These calculated values have been blurred a little, so none is exact

Task: estimate the approximate HSE06 result for the La–La complex (La$_{\mathrm{Hf}}$–La$_{\mathrm{Hf}}$) in baddeleyite-type HfO$_{2}$ (remark: the host may rearrange around La_Hf–La_Hf(0)).
Answer: binding energy E$_{b}$ (energy released on pairing) for neutral defects 1.27 eV